Estimated by a model fitted to DFT

- trigonal discandium carbide (01-11)/cubic Co2MnSi(110) junction: surrogate r2SCAN+rVV10 ideal work of separation 2.92 J/m2
- cubic LaMg(110)/orthorhombic strontium pyroniobate (010) junction: surrogate r2SCAN+rVV10 (remark: this method failed a lab check: work of separation) ideal work of separation 2.27 J/m2
- hexagonal vanadium aluminum carbide (0001)/tetragonal magnesium silicon arsenide (001) junction: surrogate r2SCAN+rVV10 (remark: this method failed a lab check: work of separation) ideal work of separation 3.08 J/m2
- cubic TiW(100) [bcc (100)]/cubic magnesium oxide (100) junction: surrogate r2SCAN+rVV10 (remark: this method failed a lab check: work of separation) ideal work of separation 0.9 J/m2
- cubic Ti3AlN(100)/tetragonal AgLaOS(102) junction: surrogate r2SCAN+rVV10 (remark: this method failed a lab check: work of separation) ideal work of separation 2.06 J/m2
- rhombohedral boron(11-20)/tetragonal AlGaAs2(100) [zincblende (110)] junction: surrogate r2SCAN+rVV10 ideal work of separation 1.82 J/m2
- cubic yttrium monoselenide (100)/orthorhombic AlO2H(100) junction: surrogate r2SCAN+rVV10 (remark: this method failed a lab check: work of separation) ideal work of separation 0.47 J/m2
- orthorhombic aluminum titanate (011)/trigonal thulium oxysulfide (0001) junction: surrogate r2SCAN+rVV10 ideal work of separation 1.21 J/m2
- rhombohedral NaTmS2(0001)/hexagonal Sr3GaN3(0001) junction: surrogate r2SCAN+rVV10 ideal work of separation 0.73 J/m2
- tetragonal indium(001)/monoclinic CuNbO3(110) junction: surrogate r2SCAN+rVV10 (remark: this method failed a lab check: work of separation) ideal work of separation 0.59 J/m2
- cubic SrTl(111)/orthorhombic cadmium diphosphide (110) junction: surrogate r2SCAN+rVV10 (remark: this method failed a lab check: work of separation) ideal work of separation 1.27 J/m2
- cubic Pd3Sn(111)/hexagonal neodymium(0001) junction: surrogate r2SCAN+rVV10 ideal work of separation 3 J/m2
- cubic YPd3(100)/tetragonal Ti5Te4(100) junction: surrogate r2SCAN+rVV10 ideal work of separation 1.63 J/m2
- tetragonal K2HgO2(001)/cubic lanthanum aluminate (110) junction: surrogate r2SCAN+rVV10 ideal work of separation 0.34 J/m2
- I4/mmm VNi3(001) on P63/mmc NiAs(10-11): surrogate r2SCAN+rVV10 ideal work of separation 3.73 J/m2
- Fd-3m HfW2(111) on Pnma LaCrO3(110): surrogate r2SCAN+rVV10 (remark: this method failed a lab check: work of separation) ideal work of separation 3.29 J/m2